ML estimates for real and hypothetical materials (not calculations):

Within ML-r2SCAN meta-GGA, a-ZrO2 covered by crystalline MoTaN2, interfacial oxygen 7 nm⁻² (remark: a learned potential made the glass) is found to have an ideal work of separation with unrelaxed surfaces of 4.22 J m⁻².
Within ML-r2SCAN meta-GGA, a-Al2O3 covered by Ga, interfacial oxygen 7 nm⁻² (remark: a learned potential made the glass) is found to have an ideal work of separation with unrelaxed surfaces of 2.66 J m⁻².
Within ML-r2SCAN meta-GGA, a-HfSiO4 covered by Mo3V (remark: a learned potential made the glass) is found to have an ideal work of separation with unrelaxed surfaces of 1.81 J m⁻².
a-HfO2 covered by crystalline HfRuN2 was studied in ML-r2SCAN meta-GGA (remark: a learned potential made the glass), where its ideal work of separation with unrelaxed surfaces equals 2.42 J m⁻².